crystal & space group & case & method & remark & result \\
\hline
Rh3Ir on amorphous HfO2 with 2 O/nm² between them & - & - & ML-r2SCAN meta-GGA & a learned potential made the glass; this method failed a lab check & eWF 5.04 eV \\
CoSi$_2$(111)/monolayer MoS$_2$ contact & - & - & ML-r2SCAN+rVV10 with HSE06 band edges & this method failed a lab check & barrier height Φ$_{Bn}$ 0.98 eV \\
Y$_3$Au$_3$Bi$_4$ & I$\bar{4}$3d, no. 220 & vanadium replacing Bi & ML-r2SCAN+rVV10 with HSE06 band edges & further charges may be stable & E(1−/0) - E$_{VBM}$ 0.36 eV \\
Sc$_8$HgN$_6$ & R$\bar{3}$, no. 148 & - & ML-r2SCAN meta-GGA & - & bulk resistivity at room temperature 26.7 μΩ-cm \\
amorphous SiO2/HfO2 with an oxide layer of 50% Ge and 50% Tm & - & - & ML-r2SCAN meta-GGA & a learned potential made the glass; this method failed a lab check; the HfO2 is largely crystalline & threshold voltage shift -0.130 V \\
Ge$_2$SnSe$_4$ & P2$_1$/c, no. 14 & Sn vacancy, growth conditions most conducive to defect formation & ML-r2SCAN+rVV10 with HSE06 band edges & further charges may be stable & defect formation enthalpy with the Fermi energy at midgap 0.21 eV \\
La$_2$CaO$_4$ & P4$_2$/ncm, no. 138 & - & ML-PBEsol+U & - & static k value 21.7 \\
NaGaGeS$_4$ & I$\bar{4}$, no. 82 & (121) surface & ML-r2SCAN+rVV10 & - & specific surface energy 0.55 J m⁻² \\
amorphous As30Ge26Se30S14 & - & - & ML-r2SCAN+D3 & a learned potential made the glass & estimated gap without tail states 1.51 eV \\
monolayer SnS on Cd(0001) & - & - & ML-r2SCAN+rVV10 & - & unrelaxed work of adhesion 0.52 J m⁻² \\
Cs$_5$BiMo$_4$O$_{16}$ & C2/c, no. 15 & H interstitial defect, growth conditions most conducive to defect formation & ML-r2SCAN with HSE06 band edges & further charges may be stable & defect formation enthalpy with the Fermi energy at midgap 0.34 eV \\
Cs3KCo2W2N7 & P1 & - & ML-r2SCAN meta-GGA & - & estimated band gap E$_g$ 0.32 eV \\